Predictions of a model fitted to DFT.

Q: What does ML-r2SCAN+rVV10 give for ZnO(10$\bar{1}$0) grown on GaSb(110) (remark: this method failed a lab check)?
A: The work of separation W$_{sep}$ is 0.88 J/m2.

Task: estimate the ML-r2SCAN+rVV10 result for Fm-3m HoTe(100) on Fm-3m KCl(100) (remark: this method failed a lab check).
Answer: work of separation W$_{sep}$ 0.26 J/m2